{"formula": "Bi17Se4", "sg": "R-3m, rhombohedral", "case": "(Se_Bi + Bi_Se) defect complex, charge: 0", "xc": "ML-r²SCAN", "energy to exchange two nearby atoms [eV]": 0.36}
{"formula": "F-43m ZnSe(100) on I4/mcm Fe2B(001)", "xc": "ML-r2SCAN+rVV10", "remark": "this method failed a lab check", "work of separation [J/m²]": 2.33}